Estimates for ideal, clean interfaces

When the Pb(111)–Sn-terminated Ti₂SnC(0001) (211 MAX structure) interface is calculated with ML-estimated r2SCAN+rVV10 (remark: this method has passed no lab check, and failed one on pairs that react), the work of interfacial separation per unit area is 1.1 J/m2.